formula & space group & case & functional & remark & result \\
\hline
Cl9 K3 Sb2 & P$\bar{3}$m1 & - & ML-r2SCAN+rVV10 & - & CBM effective mass 0.67 m_e \\
Er4 O2 S10 Si3 & C222$_{1}$ & - & ML-r²SCAN & - & total (electronic + ionic) dielectric constant 13.2 \\
N4 Re1 Sr1 Y1 & P2$_{1}$/m & - & ML-r²SCAN & - & ΔE$_{f}$ -1.10 eV per atom \\
SiO$_{2}$/HfO$_{2}$ (amorphous, oxide dipole layer with Li/Sc = 50/50) & - & - & ML-r²SCAN & a learned potential made the glass; this method failed a lab check; the HfO2 is largely crystalline & V$_{t}$ shift -0.590 V \\
Hf(10$\bar{1}$0)–1L SnO interface & - & - & ML-r2SCAN+rVV10 with HSE06 band edges & this method failed a lab check & φ$_{Bn}$ 1.90 eV \\
cubic C(111) on ZnSe(110) & - & - & ML-r2SCAN+rVV10 with HSE06 band edges & - & valence band offset E$_{v}$(film) − E$_{v}$(substrate) 0.31 eV \\
CuNbO3 & C2/m & Ta on Nb's site & ML-r2SCAN with HSE06 band edges & further charges may be stable & (0/-) acceptor level above the valence band 1.53 eV \\
Mn1 O5 Sc2 & Pnma & manganese interstitial (Mn$_{\mathrm{i}}$), in the growth that favours it most & ML-r2SCAN with HSE06 band edges & further charges may be stable & midgap formation energy 2.01 eV \\
titanium & P6$_{3}$/mmc & dilute Sc dopant & ML-r²SCAN & - & E$_{sol}$ relative to the pure solute element 0.44 eV \\
Gd1 Ir3 O6 & P$\bar{1}$ & - & ML-HSE & - & predicted bandgap 2.01 eV \\
Mg10 Mn12 Ni9 Sc6 & I4/mmm & (001) surface plane & ML-r²SCAN & - & work function 3.36 eV \\
Mg2BeZn4Te7 & P21 & - & ML-r2SCAN+rVV10 & - & modulus of elasticity in shear 21.5 GPa \\
ScCo contact on AlSb(110) & - & - & ML-r²SCAN & - & energy per unit interface area 0.26 J m⁻² \\
Fe(100)/La$_{2}$O$_{2}$S(0001) & - & - & ML-r2SCAN+rVV10 & this method failed a lab check & work of separation W$_{sep}$ 1.41 J m⁻² \\
amorphous Ga0.6Y0.4O1.29N0.14 on GaN & - & - & ML-r2SCAN with hybrid band edges & a learned potential made the glass; this method failed a lab check & conduction band offset (CBO, the insulator relative to the semiconductor) 0.82 eV \\
As6 K3 Pa1 U2 & C2/m & at 300 K & ML-r²SCAN & - & lattice thermal conductivity without isotope scattering 3.23 W/(m·K) \\
As1 Hf3 & Cmcm & (010) surface plane & ML-BEEF-vdW, on RPBE's structures & - & ΔE_CO* (BEEF-vdW) -3.04 eV \\
Ca5 La4 O16 Sr5 & P6$_{3}$/mmc & - & ML-HSE & - & predicted bandgap 4.37 eV \\
Li2Mg6(CO3)7 & P321 & - & ML-HSE & - & predicted bandgap 6.97 eV \\
As2 Hf1 Sb6 & C2/c & (010) surface plane & ML-r2SCAN+rVV10 & - & surface energy σ 0.47 J m⁻² \\
Ba2 Pd1 Se4 Zn1 & Cmcm & selenium vacancy (V$_{\mathrm{Se}}$) & ML-r2SCAN+rVV10 with HSE06 band edges & further charges may be stable & (+/0) donor level above the valence band 0.64 eV \\
Ag1 Ba6 Ca12 In2 Y6 & P$\bar{3}$m1 & - & ML-r²SCAN & - & bulk modulus 19.3 GPa \\
Bi1 F5 Sn1 & P4mm & - & ML-r²SCAN & - & electronic contribution to the dielectric constant from r2SCAN 3.22 \\
Cs1 Nb6 S8 & P$\bar{3}$ & - & ML-r²SCAN & - & ΔE$_{f}$ -1.33 eV per atom \\